Hg$_5$Se$_4$S (R3m, rhombohedral) | ML-r2SCAN+rVV10 | density of states at the Fermi energy 0.0100 per eV per atom
In$_6$NiBi$_2$ (P$\bar{6}$2m, hexagonal) | ML-r2SCAN (remark: probably metallic, and in good metals electrons carry most of the heat) | κ$_L$,min 0.325 W/(m K)
ScMn$_5$P$_3$ (Cmcm, orthorhombic) | ML-r2SCAN | electrical resistivity times electron MFP 30.5 ×10⁻¹⁶ Ω m²
Ca$_{16}$HfSc$_3$Ta$_5$Mo$_{15}$ (P4/mmm, tetragonal) | ML-r2SCAN | universal anisotropy factor A$_U$ 1.58
HgMo6Ir14Ru7W7 (Pmm2) | ML-r2SCAN | predicted band gap including spin-orbit coupling 0.00 eV
zinc metagermanate (ZnGeO$_3$) (R3c, rhombohedral), point defect H$_{i}$ | ML-r2SCAN with HSE06 band edges (remark: further charges may be stable) | transition level ε(+/0) measured down from the CBM 0.00 eV
Hf5AuPb3 (P63/mcm), neutral Pb vacancy, Pb-rich | ML-r2SCAN | unrelaxed defect formation energy 3.22 eV
HgAgBr$_2$ (R3m, rhombohedral) | ML-r2SCAN+rVV10 shifted to the HSE06 gap | ideal PCE at 0.5 μm absorber thickness (direct transitions only) 15.4 %